Estimated by a model fitted to DFT

We ran ML-r2SCAN+rVV10 on Pm-3m ZrRu(111) on Fm-3m LaS(100) and found that its separation work is 2.61 J/m2.
When the interface between Sr(111) and X1 oxyorthosilicate-structured La2SiO5(100) is calculated with ML-r2SCAN+rVV10 (remark: this method failed a lab check: a work of adhesion's change between two substrates), the ideal work of separation (W_sep) is 0.76 J/m2.
We ran ML-r2SCAN+rVV10 on cubic CoGa(110) grown on Td-TaIrTe4(001) and found that its separation work is 0.69 J/m2.
We ran ML-r2SCAN+rVV10 on Pm-3m ZrRu(110) on Fm-3m LiI(111) (remark: this method failed a lab check: work of separation) and found that its separation work is 0.93 J/m2.